Estimated by a model fitted to DFT

When the tetragonal SnO2(110)/orthorhombic Si2CN4(100) interface is calculated with ML-r2SCAN+rVV10, the ideal work of separation (W_sep) is 1.42 J/m^2. When the WC-type MoP(10-11)/cubic SrO(100) interface is calculated with ML-r2SCAN+rVV10 (remark: this method failed a lab check: work of separation), the ideal work of separation (W_sep) is 1.01 J/m^2. When the cubic LaNi2(111)/rock-salt TbTe(100) interface is calculated with ML-r2SCAN+rVV10, the ideal work of separation (W_sep) is 1.39 J/m^2. We ran ML-r2SCAN+rVV10 on the bcc Cs(100)/hexagonal ZrB2(10-11) interface and found that its ideal work of separation (W_sep) is 0.83 J/m^2.